ML estimates for real and hypothetical materials (not simulated directly)

At the ML-r2SCAN+rVV10 level, CdCaZnSb₂ in P1, No. 1 (remark: without LO-TO splitting) shows a highest-frequency Γ mode without LO–TO splitting of 211 1/cm.